Machine-learning estimates for materials that may not exist:

crystal & space group & method & remark & result \\
\hline
PdAc6Ga2O8 & Fm-3m & ML-r2SCAN & - & static k value 24.4 \\
monolayer Bi2Se3 in contact with RhTe2 & - & ML-r2SCAN+rVV10 & - & work of adhesion W_adh for rigid separation 0.30 J/m2 \\
Pb(111)/Sn-terminated Zr2SnC(0001) stack & - & ML-r2SCAN+rVV10 & this method failed a lab check & ideal work of separation (W_sep) 1.26 J/m2 \\
triclinic LaSi4RuPt6Rh & No. 1 & ML-r2SCAN & - & ħω_p 2.54 eV \\
hexagonal Hf2CBi (11-21) surface & No. 194 & ML-r2SCAN & - & workfunction 3.83 eV \\
hexagonal Sc3C2Sb & No. 194 & ML-r2SCAN & - & G 65 GPa \\
monoclinic Cr6BiP3S2 & No. 12 & ML-r2SCAN & - & ħω_p 2.09 eV \\
IrP3(100) (Im-3)/W(100) (Im-3m) junction, lattice match 3 & - & ML-r2SCAN+rVV10 & this method failed a lab check & separation work 4.48 J/m2 \\
Li2Y3F11 & I-43d & ML-r2SCAN & - & r2SCAN electronic dielectric constant 2.27 \\
tetragonal Be8Zn3Hg2Te4S10 & No. 82 & ML-r2SCAN+rVV10 & - & predicted band gap 0.97 eV \\
NaBr(110) (Fm-3m) on a ZnAl2O4(100) (Fd-3m) substrate & - & ML-r2SCAN+rVV10 with HSE06 band edges & - & ΔEv (NaBr relative to ZnAl2O4) 0.51 eV \\
tetragonal BaMg2P2 (001) surface & No. 141 & ML-r2SCAN & - & surface energy 0.63 J/m2 \\